At the ML-r²SCAN level, Fe$_{15}$Ni$_{2}$Pd in #162 shows a shear modulus G of 68 GPa.

At the ML-r²SCAN+rVV10 level, amorphous B84Hf16 oxide (remark: a learned potential made the glass) shows a density ρ of 3.24 g/cm^3.

At the ML-r²SCAN+rVV10 level, monolayer GaS supported on Rh (100) shows an unrelaxed work of separation W$_{sep}$ of 1.46 J/m².

At the ML-r²SCAN level, the (001) RaLaGaHfO$_{6}$ surface in #2 shows an E$_{surf}$ of 1.05 J/m².

According to ML-r²SCAN+rVV10 with HSE06 band edges, monolayer InSe on Zn(0001) (remark: this method failed a lab check) has an electron injection barrier of 0.21 eV.

At the ML-r²SCAN level, the (120) Ir$_{7}$AuGa$_{8}$O$_{16}$ surface in #12 shows an ionization energy of 4.73 eV.

According to ML-r²SCAN+rVV10 with HSE06 band edges, F-43m GaSb(110) on P63/mmc WSe2(0001) has a VBM of GaSb relative to WSe$_{2}$ of 0.48 eV.

According to ML-r²SCAN+U and PBEsol+U, Hf$_{8}$CoNi$_{3}$O$_{20}$ in #198 has an ε(0) of 18.0.